Learned estimates of DFT results:

ML-r2SCAN run on Na on Ga2AsSb(110) finished: specific interfacial energy = -0.8 J/m2
ML-r2SCAN with HSE06 band edges run on B5IMg8N10 in #74, substitutional Zn impurity at the Mg site (Zn_Mg), in the growth that favours it most (remark: further charges may be stable) finished: defect formation energy at mid-gap = 0.8 eV
ML-r2SCAN run on Zr in #194, dilute solid solution of scandium finished: enthalpy of solution from the pure element = 0.0 eV
ML-r2SCAN run on Al2N4SiZn in #121, neutral N vacancy (V_N), N-rich finished: ΔEf = 5.8 eV
ML-r2SCAN+U run on AlCrO4Rb2 in #166 finished: effective hole mass = 6 m_e
ML-r2SCAN run on WIr3 on Ge(001) finished: specific interfacial energy = 1.1 J/m2
ML-r2SCAN run on amorphous BaO–SiO2–Al2O3 (48.6 mol% BaO, 40.9 mol% SiO2, 10.5 mol% Al2O3) (remark: a learned potential made the glass) finished: zero-frequency dielectric constant = 10
ML-r2SCAN run on PdY(101) slab in #129 finished: surface energy γ = 1.2 J/m2